{"formula": "K6HfPa4TiPb4O24", "sg": "P-3m1", "xc": "ML-HSE06", "estimated band gap [eV]": 1.76}
{"formula": "Sr2Ir3PtGe4", "sg": "P-4m2", "xc": "ML-HSE06", "estimated band gap [eV]": 0.00}
{"formula": "BaSrMnTeO6", "sg": "I4/m", "xc": "ML-HSE06", "estimated band gap [eV]": 2.42}
{"formula": "Tl2MoS4", "sg": "Pnma", "xc": "ML-HSE06", "estimated band gap [eV]": 2.16}
{"formula": "AgMnGaTe3", "sg": "Cc", "xc": "ML-G0W0 with spin-orbit coupling", "estimated band gap [eV]": 1.61}
{"formula": "CsRb7Y4Sb4S16", "sg": "P-1", "xc": "ML-HSE06", "estimated band gap [eV]": 2.90}
{"formula": "CuIn5S8", "sg": "P42/mnm", "xc": "ML-HSE06", "estimated band gap [eV]": 1.13}
{"formula": "SnGeP4N8", "sg": "Pc", "xc": "ML-HSE06", "estimated band gap [eV]": 3.95}
{"formula": "Cd2MgCl6", "sg": "P-31m", "xc": "ML-HSE06", "estimated band gap [eV]": 5.26}
{"formula": "Zr2RuGa3Zn4", "sg": "P-4m2", "xc": "ML-HSE06", "estimated band gap [eV]": 0.00}
{"formula": "CuAl2PS2", "sg": "I-4m2", "xc": "ML-HSE06", "estimated band gap [eV]": 2.14}
{"formula": "Sr2BiAlO6", "sg": "P-1", "xc": "ML-HSE06", "estimated band gap [eV]": 2.40}
{"formula": "Na12AgSn5Si6O29", "sg": "P4mm", "xc": "ML-HSE06", "estimated band gap [eV]": 2.03}
{"formula": "Ba2TiS4", "sg": "P21/m", "xc": "ML-HSE06", "estimated band gap [eV]": 3.31}
{"formula": "MnCrInGaSe2F4", "sg": "I4mm", "xc": "ML-HSE06", "estimated band gap [eV]": 1.07}
{"formula": "K3Li2SnF9", "sg": "P-3m1", "xc": "ML-HSE06", "estimated band gap [eV]": 7.74}
{"formula": "NaCa3VN4", "sg": "Pn-3", "xc": "ML-HSE06", "estimated band gap [eV]": 3.11}
{"formula": "HgCd(OH)OCl", "sg": "P21/m", "xc": "ML-HSE06+D3", "estimated band gap [eV]": 2.72}
{"formula": "ZnInScO4", "sg": "P2/m", "xc": "ML-HSE06", "estimated band gap [eV]": 3.71}
{"formula": "Sc15CdIn15SiO48", "sg": "P1", "xc": "ML-HSE06", "estimated band gap [eV]": 4.29}
{"formula": "Hf2Rh2BiAs", "sg": "Pm", "xc": "ML-HSE06", "estimated band gap [eV]": 0.79}
{"formula": "CsAsO2 (caesium metaarsenite)", "sg": "Pbca", "xc": "ML-HSE06", "estimated band gap [eV]": 4.75}
{"formula": "Ti3SeBr7", "sg": "P3m1", "xc": "ML-HSE06", "estimated band gap [eV]": 1.98}
{"formula": "C8H16Br2As4Te2", "sg": "P21", "xc": "ML-HSE06", "estimated band gap [eV]": 2.84}
{"formula": "Ra3Sn9P8", "sg": "Pnma", "xc": "ML-HSE06", "estimated band gap [eV]": 1.06}
{"formula": "Ti2Cu2Pt8S17", "sg": "P-1", "xc": "ML-HSE06", "estimated band gap [eV]": 0.74}
{"formula": "CaWO4 (calcium wolframate)", "sg": "P2/c", "xc": "ML-DD-r2SCANH with spin-orbit coupling", "estimated band gap [eV]": 6.03}
{"formula": "NiSiO3", "sg": "R-3", "xc": "ML-HSE06", "estimated band gap [eV]": 5.50}
{"formula": "Tl3Pb2TaF9", "sg": "P-3m1", "xc": "ML-HSE06", "estimated band gap [eV]": 0.72}
{"formula": "SrNpZrO6", "sg": "P-31c", "xc": "ML-HSE06", "estimated band gap [eV]": 4.05}
{"formula": "CdFe2S3", "sg": "Pmc21", "xc": "ML-HSE06", "estimated band gap [eV]": 2.40}
{"formula": "Ag24EuO4(VO4)7", "sg": "I23", "xc": "ML-HSEsol", "estimated band gap [eV]": 0.98}